Estimates, from a fitted model

For each compound: ML-estimated volume per atom [Å³ per atom]; ML-estimated thermal conductivity [W/(m K)]
Lu5H9C3O = 10.09, 3.4
Mg3Mn2.99Ca0.01Bi2O10 = 12.01, 2.3
TiH6N2O10 = 9.88, 1.3
FePd5Cl2 = 16.46, 12
Ca3Ga2Sn3O12 = 12.36, 4.8
Mg2W = 19.08, 20
ScSn3 = 23.8, 27
Sr3LuCo3Se9 (P6_3cm) = 23.3, 0.75
HfTe4I4O (P-1) = 35.5, 0.64
Sr2FeHO3 = 13.33, 2.2
Ba2B2Se5 = 27.3, 1.0
K3ZrH2SeO5F5 = 14.88, 0.9
NaGe6Br4O2 = 25.8, 0.9
C4H6ClO6Yb = 10.97, 2.8
calcium peroxide = 12.15, 5.5
Ba0.5Ca0.5AgSb = 27.9, 1.4
Tb2Al4Pd = 19.54, 20
NbMn2Ge = 14.09, 12
K2NaAsO4 = 16.06, 1.5
CuC2AsH7O8 = 9.58, 1.7
Cu2Sb2Te7 = 28.9, 1.7
MnGe1.92Sn0.08 = 15.56, 9
DyGe2Pt0.95Fe0.05 = 18.94, 9
Ba3Mn3H5Si3O17 = 11.69, 1.9